Rough figures, taken from calculations and perturbed at random

Calculations on C on N's site next to Mg on Al's site in wurtzite AlN in P63mc with approximate HSE06 hybrid DFT (remark: C_N–Mg_Al(+4) can rearrange into a lower defect; C_N–Mg_Al(+4) may not be converged; C_N(+4) may not be converged) yield a binding energy (positive if they attract) (C_N(+4) + Mg_Al(0) → C_N–Mg_Al(+4)) of 3.27 eV. Calculations on the Ga_Hf-W_Hf complex in HfZrO₄ in Pc (chemically ordered alloy) with approximate HSE06 hybrid DFT (remark: some electrons of Ga_Hf–W_Hf(-4) may be the host's own; some electrons of Ga_Hf–W_Hf(-7) may be the host's own; Ga_Hf–W_Hf(-7) may not be converged; the host may rearrange around Ga_Hf–W_Hf(-7); a level of Ga_Hf–W_Hf may be missing) yield a transition level above valence band (-4/-7) of 5.15 eV. With approximate HSE06 hybrid DFT, we obtain for N on O's site next to P on Si's site in ZrSiO4 in I41/amd a transition level below conduction band (+1/0) of 5.26 eV. Calculations on the Mn_Ga-Si_Ga complex in wurtzite GaN with approximate HSE06 hybrid DFT yield a transition level above valence band (+2/+1) of 0.46 eV. Calculations on the F_O-Vac_O complex in rutile (TiO₂) with approximate HSE06 hybrid DFT (remark: sensitive to the host's soft mode) yield a binding energy (positive if they attract) (F_O(0) + v_O(0) → F_O–v_O(0)) of -0.29 eV. Calculations on the C_Si-C_Si complex in 3C-SiC in F4̄3m with approximate HSE06 hybrid DFT yield a binding energy (positive if they attract) (C_Si(0) + C_Si(0) → C_Si–C_Si(0)) of -0.36 eV. Calculations on the F_O-Sr_Hf complex in baddeleyite-type HfO₂ with approximate HSE06 hybrid DFT (remark: the host may rearrange around F_O–Sr_Hf(+1)) yield a transition level above valence band (+1/-1) of 1.12 eV. With approximate r2SCAN meta-GGA, we obtain for Br migration by the interstitial mechanism in SiO2 in P3221 (α-quartz, charge -1) (remark: The lowest form's or the saddle's largest moves, in the smaller cell and then in HSE06, add up to over 0.8 Å, so HSE06's value is less sure) a migration barrier (along [0 0 1]) of 0.28 eV. Calculations on the F_O-La_Zr complex in monoclinic ZrO₂ with approximate HSE06 hybrid DFT (remark: the host may rearrange around F_O–La_Zr(+2)) yield a transition level above valence band (+2/+1) of 0.51 eV. Calculations on the point defect Vac_Zn in InGaZnO₄ in P2/m (chemically ordered alloy) with approximate HSE06 hybrid DFT (remark: the host may rearrange around v_Zn(+1); a lower state of v_Zn(+1) may be missing) yield a transition level above valence band (+1/-2) of 1.44 eV. Calculations on Al on Ga's site next to interstitial Ga in β-Ga2O3 in C2/m with approximate HSE06 hybrid DFT yield a binding energy (positive if they attract) (Al_Ga(0) + Ga_i(+3) → Al_Ga–Ga_i(+3)) of 0.06 eV. With approximate r2SCAN meta-GGA, we obtain for Mo diffusing interstitially in zinc-blende ZnSe in F4̄3m (1+ charge state, unpaired electrons: 1) (remark: The search reached its limit of time before it had tried every likely hop, so a lower path is likelier than usual; If the spin changes on the way, to 3 unpaired electrons, the barrier in r2SCAN could be as low as 0.98 eV; If the spin changes on the way, to 5 unpaired electrons, the barrier in r2SCAN could be as low as 0.67 eV) a migration barrier (in all three dimensions) of 1.81 eV. With approximate HSE06 hybrid DFT, we obtain for Ga on As's site next to Si on As's site in zinc-blende GaAs in F-43m a binding energy (positive if they attract) (Ga_As(-2) + Si_As(-1) → Ga_As–Si_As(-3)) of -0.93 eV. With approximate HSE06 hybrid DFT, we obtain for the Ga_Al-Cuᵢ complex in alpha-Al₂O₃ a binding energy (positive if they attract) (Ga_Al(0) + Cu_i(+1) → Ga_Al–Cu_i(+1)) of 0.18 eV. With approximate HSE06 hybrid DFT, we obtain for the Ge_Si-Cuᵢ complex in c-Si a binding energy (positive if they attract) (Fermi level at the conduction band's bottom) of 0.15 eV. With approximate HSE06 hybrid DFT, we obtain for the C_Ge-S_Ge complex in diamond-cubic Ge in Fd3̄m a binding energy (positive if they attract) (C_Ge(0) + S_Ge(0) → C_Ge–S_Ge(0)) of 0.72 eV. With approximate HSE06 hybrid DFT, we obtain for the N_O-Hᵢ complex in tetragonal SnO a binding energy (positive if they attract) (between neutral defects) of 1.2 eV. With approximate HSE06 hybrid DFT, we obtain for the Sb_Sn-Vac_Sn complex in rutile SnO₂ (remark: Sb_Sn–v_Sn(+1) can rearrange into a lower defect; the host may rearrange around Sb_Sn–v_Sn(+1); Sb_Sn–v_Sn can rearrange into a lower defect; v_Sn(0) can rearrange into a lower defect; the host may rearrange around v_Sn(0); v_Sn can rearrange into a lower defect) a binding energy (positive if they attract) (Fermi level at the valence band's top) of 0.38 eV. Calculations on Li on Mg's site next to a vacancy of Mg in MgO in Fm-3m with approximate HSE06 hybrid DFT (remark: the host may rearrange around Li_Mg–v_Mg(+1)) yield a transition level below conduction band (+1/0) of 6.33 eV. With approximate r2SCAN meta-GGA, we obtain for vacancy-assisted diffusion of substitutional C on O sites in zircon-type HfSiO₄ in I4₁/amd (2- charge state) (remark: At the highest saddle the closed shell isn't the lowest electronic state) a migration barrier (along [0 1 0]) of 4.13 eV. Calculations on Be diffusing interstitially in hexagonal La₂O₃ in P3̄m1 (2+ charge state) with approximate HSE06 hybrid DFT (remark: The lowest form's or the saddle's largest moves, in the smaller cell and then in HSE06, add up to over 0.8 Å, so HSE06's value is less sure) yield a migration barrier (within the (0 0 1) plane) of 1.16 eV. With approximate r2SCAN meta-GGA, we obtain for H diffusing interstitially in bixbyite Y₂O₃ in Ia3̄ (1- charge state) (remark: The lowest form's or the saddle's largest moves, in the smaller cell and then in HSE06, add up to over 0.8 Å, so HSE06's value is less sure) a migration barrier (in all three dimensions) of 1.47 eV. Calculations on the Zn_Ga-Vac_P complex in zinc-blende GaP with approximate HSE06 hybrid DFT yield a transition level above valence band (+2/0) of 0.34 eV. Calculations on the Be_B-Vac_B complex in cubic BAs in F4̄3m with approximate HSE06 hybrid DFT yield a transition level above valence band (-2/-3) of 1.76 eV. With approximate HSE06 hybrid DFT, we obtain for the point defect C_B in hexagonal BN a transition level above valence band (+1/0) of 3.53 eV. Calculations on the Si_Sc-Si_Sc complex in cubic Sc₂O₃ in Ia3̄ with approximate HSE06 hybrid DFT yield a binding energy (positive if they attract) (Fermi level at mid-gap) of 0.36 eV. With approximate HSE06 hybrid DFT, we obtain for the Ag_Zn-Vac_O complex in wurtzite ZnO a binding energy (positive if they attract) (Ag_Zn(-1) + v_O(+2) → Ag_Zn–v_O(+1)) of 1.9 eV. Calculations on the Sb_Si-Vac_Ge complex in zinc-blende SiGe (chemically ordered alloy) with approximate HSE06 hybrid DFT (remark: Sb_Si–v_Ge(-2) can rearrange into a lower defect; Sb_Si–v_Ge can rearrange into a lower defect; v_Ge(-3) can rearrange into a lower defect) yield a binding energy (positive if they attract) (Sb_Si(+1) + v_Ge(-3) → Sb_Si–v_Ge(-2)) of 1.45 eV. With approximate HSE06 hybrid DFT, we obtain for Cu diffusing interstitially in tetragonal SrTiO₃ in I4/mcm (2+ charge state, unpaired electrons: 1) a migration barrier (in all three dimensions) of 2.03 eV. Calculations on the N_C-Vac_C complex in diamond (C) with approximate HSE06 hybrid DFT yield a binding energy (positive if they attract) (N_C(-1) + v_C(-1) → N_C–v_C(-2)) of 3.86 eV. With approximate r2SCAN meta-GGA, we obtain for Ca diffusing interstitially in α-quartz GeO₂ in P3₁21 (2+ charge state) a migration barrier (along [0 0 1]) of 0.32 eV. With approximate HSE06 hybrid DFT, we obtain for the point defect Ga_P in zinc-blende InP in F4̄3m (remark: Ga_P(+1) can rearrange into a lower defect) a transition level above valence band (+4/+1) of 0.09 eV.